Output of a DFT surrogate for materials that may not exist (not calculations)

According to ML-r²SCAN, Ta2Zr7HfN8 (space group P-4m2, no. 115) has a formation energy per atom of -1.7 eV/atom.